Q: What does ML-r2SCAN+rVV10 give for NaSmBPS6 (R-3m, No. 166)?
A: The elastic constant (C12) is 21 GPa.

Q: What does ML-r2SCAN give for Ca4Zn3 (R-3, No. 148)?
A: The elastic constant (C12) is 22 GPa.

Task: estimate the ML-r2SCAN result for Na2Y2MnGa2O8 (P-1).
Answer: elastic constant (C12) 75 GPa

Task: estimate the ML-r2SCAN+U result for Mn8O21 (P-1, No. 2).
Answer: elastic constant (C12) 38 GPa

Task: estimate the ML-r2SCAN result for CoFeAs2 (Pmn21).
Answer: elastic constant (C12) 73 GPa

Q: What does ML-r2SCAN give for SrLaAlGeO6 (R3, No. 146)?
A: The elastic constant (C12) is 129 GPa.

Q: What does ML-r2SCAN give for Zr2GaSi (P63/mmc, No. 194)?
A: The elastic constant (C12) is 76 GPa.

Task: estimate the ML-r2SCAN+rVV10 and r2SCAN result for Sn2P2Se6 (Pc).
Answer: elastic constant (C12) 13 GPa